Surrogate-model predictions

zinc(II) oxide (P6₃mc), Fe–vacancy pair moving on the Zn sublattice, wurtzite, q=-1
functional: ML-predicted HSE06
migration barrier: 1.15 eV

zirconium oxide (P2₁/c), vanadium diffusing interstitially, monoclinic, q=+1
functional: ML-predicted r²SCAN
migration barrier: 2.63 eV

carborundum (F4̄3m), Ru–vacancy pair moving on the C sublattice, 3C, q=0
functional: estimated HSE06
migration barrier: 4.64 eV

HfO2 (Pca21), Ti migration by the interstitial mechanism, polar orthorhombic, charge 0
functional: ML-predicted HSE06
migration barrier: 2.23 eV

Cu2O (Pn-3m), Bi migration by the interstitial mechanism, cuprite, charge +3
functional: ML-predicted HSE06
migration barrier: 0.92 eV

zirconium orthosilicate (I4₁/amd), Y diffusing interstitially, zircon-type, q=+3
functional: estimated r²SCAN
migration barrier: 0.96 eV

aluminium arsenide (F4̄3m), Ru diffusing interstitially, zinc-blende, q=+2
functional: ML-HSE06
migration barrier: 1.57 eV

zinc(II) selenide (F4̄3m), W diffusing interstitially, zinc-blende, q=0
functional: surrogate r²SCAN
migration barrier: 0.95 eV

gallium(III) phosphide (F4̄3m), Pt diffusing interstitially, zinc-blende, q=+2
functional: surrogate r²SCAN
migration barrier: 1.03 eV

indium(III) phosphide (F4̄3m), N diffusing interstitially, zinc-blende, q=-3
functional: ML-estimated r²SCAN
migration barrier: 1.7 eV

tungsten(IV) selenide (P6₃/mmc), Cr diffusing interstitially, bulk 2H, q=+1
functional: estimated r²SCAN
migration barrier: 0.87 eV

lanthanum aluminum oxide (R3̄c), Fe diffusing interstitially, rhombohedral, q=+3
functional: estimated r²SCAN
migration barrier: 2.14 eV

aluminium nitride (P6₃mc), Hf diffusing interstitially, wurtzite, q=+1
functional: ML-estimated HSE06
migration barrier: 1.67 eV

ZnS (F-43m), Nb migration by the vacancy mechanism, zinc-blende, on Zn's site, paired with a vacancy of Zn, charge 0
functional: ML-r²SCAN
migration barrier: 1.65 eV

magnesia (Fm3̄m), S diffusing interstitially, rock-salt, q=-2
functional: ML-estimated r²SCAN
migration barrier: 1.79 eV

aluminium oxide (C2/m), Bi diffusing interstitially, θ-phase, q=+5
functional: surrogate HSE06
migration barrier: 2.58 eV

gallia (C2/m), Nb–vacancy pair moving on the Ga sublattice, β-phase, q=-1
functional: estimated r²SCAN
migration barrier: 2.62 eV

CdTe (F-43m), Ta migration by the vacancy mechanism, zinc-blende, on Cd's site, paired with a vacancy of Cd, charge +1
functional: ML-estimated r²SCAN
migration barrier: 1.59 eV

gallium(III) arsenide (F4̄3m), Zr diffusing interstitially, zinc-blende, q=0
functional: ML-HSE06
migration barrier: 1.79 eV

yttrium(III) oxide (Ia3̄), S diffusing interstitially, bixbyite, q=0
functional: surrogate r²SCAN
migration barrier: 1.37 eV

Si3N4 (P63/m), Y migration by the interstitial mechanism, β-phase, charge +1
functional: ML-r²SCAN
migration barrier: 0.28 eV

calcium difluoride (Fm3̄m), S diffusing interstitially, fluorite-type, q=+2
functional: ML-predicted HSE06
migration barrier: 1.36 eV

Sc2O3 (Ia-3), Re migration by the interstitial mechanism, bixbyite, charge +1
functional: ML-r²SCAN
migration barrier: 2.34 eV

zinc telluride (F4̄3m), N diffusing interstitially, zinc-blende, q=-3
functional: ML-r²SCAN
migration barrier: 1.38 eV